Machine-learning estimates, not calculations

formula; functional; interfacial work of separation [J/m²]
Pm-3m LuMg(100) on Ibam V6Si5(010); estimated r2SCAN+rVV10; 3.46